- Ge18Si14Sb16Se52 glass: ML-r²SCAN+D3 (remark: a learned potential made the glass) formation energy E_f -0.19 eV/atom
- Au(111) on ZnGa2O4(001) (spinel structure): ML-r²SCAN+rVV10 (remark: this method failed a lab check) ideal work of separation 0.92 J/m^2
- orthorhombic Cu(BrO3)2 (Pmn2_1), neutral V_{O} center, O-rich limit: ML-DFT-r2SCAN ΔE_f 0.64 eV
- TlPb2BiO4 (Pmn21), (210) surface: ML-DFT-r2SCAN ionization energy 4.80 eV
- orthorhombic HgAs4(001) (P2_12_12_1): an ML model of the study of adsorption in HSE06+D4 (starting from r²SCAN's structures) E_ads(O) from HSE06+D4 1.22 eV
- trigonal Ca10(PO4)6S (P-3), at T = 300 K: ML-DFT-r2SCAN lattice thermal conductivity without isotope scattering 1.26 W/(m K)
- rhombohedral Sc4W4C7 (R3m): ML-DFT-r2SCAN bulk elastic modulus 252 GPa
- orthorhombic TcI2F2 (Immm): ML-r²SCAN+rVV10 electron band mass 2.39 m0
- orthorhombic Ge3PbO8(001) (Immm): ML-DFT-r2SCAN ionization energy 7.83 eV
- monoclinic RbAsTa2O7 (C2): ML-DFT-r2SCAN E_f -2.52 eV/atom
- monoclinic Cd4Bi2SbSe (P2/m): ML-r²SCAN+rVV10 E_f -0.11 eV/atom
- KRbLaNdSi2 (P42/m): ML-DFT-r2SCAN bulk elastic modulus 23.1 GPa
- orthorhombic MnV4CoSnO12 (Pmn2_1): ML-r²SCAN+U, with HSE06's ε∞ static dielectric constant κ 19.4
- I-4 Ni3P(110) on R-3m BaTiF6(10-10): ML-r²SCAN+rVV10 (remark: this method failed a lab check) ideal work of separation 0.36 J/m^2
- In0.8125Al0.1875Sb/In0.75Al0.25As on In0.75Al0.25As(001): ML-HSE06+SOC (remark: this method failed a lab check) valence-band offset (In0.8125Al0.1875Sb minus In0.75Al0.25As) 1.06 eV
- monoclinic Li8Th3ZrTe12 (P2): ML-DFT-r2SCAN estimated electronic band gap 1.31 eV
- LaZn in contact with a-HfSiO4, with 7 O/nm² at the interface: ML-DFT-r2SCAN (remark: a learned potential made the glass) unrelaxed work of separation 2.43 J/m^2
- C2/m Nb2Se(100) on Ia-3 In2O3(100): ML-r²SCAN+rVV10 with HSE06 band edges (remark: this method failed a lab check) n-type Schottky barrier height -0.47 eV
- VPd2 on CdS(0001): ML-DFT-r2SCAN interfacial energy 0.54 J/m^2
- CuZn(110) on KTaO3(110) (cubic perovskite structure): ML-r²SCAN+rVV10 (remark: this method failed a lab check) ideal work of separation 0.73 J/m^2
- monoclinic CaZn3Si2 (C2/m): ML-DFT-r2SCAN plasma frequency 3.26 eV
- hexagonal ZnS(10-10) [4H polytype] on top of TeO3(0001), coincidence cell 2: ML-r²SCAN+rVV10 with HSE06 band edges valence-band offset (ZnS minus TeO3) 1.90 eV
- tetragonal GdAmV2O8 (I-4m2): ML-DFT-r2SCAN E_f -3.14 eV/atom
- monoclinic Al5Te6(31-5) (C2/m): ML-DFT-r2SCAN vacuum work function 4.35 eV
- cubic K2Se (Fm-3m), H_{i} center, at the defect's most favorable μ limit: ML-r²SCAN+rVV10 with HSE06 band edges (remark: further charges may be stable) formation energy with the Fermi level at midgap 1.64 eV
- monoclinic Sr2Ru3C2O12 (P2_1/c), neutral V_{O} center, O-rich limit: ML-DFT-r2SCAN ΔE_f 3.03 eV
- tetragonal BaLa2MnO5(100) (P4/mbm), from the bulk band edges: ML-DFT-HSE06 ionization energy 3.30 eV
- monoclinic Ge3Pt5Au4(11-1) (C2/m): ML-DFT-r2SCAN specific surface energy 1.04 J/m^2
- NdCoSi2 (Cmcm), (312) surface: ML-RPBE RPBE ΔE_ads(*N) -0.72 eV
- NiIr in contact with a-HfO2: ML-DFT-r2SCAN (remark: a learned potential made the glass) unrelaxed work of separation 2.09 J/m^2
- RbCl(100)/SnO(001): ML-r²SCAN+rVV10 (remark: this method failed a lab check) ideal work of separation 0.17 J/m^2
- Ir(111) on W2C(101) (ζ-Fe2N structure): ML-r²SCAN+rVV10 (remark: this method failed a lab check) ideal work of separation 4.64 J/m^2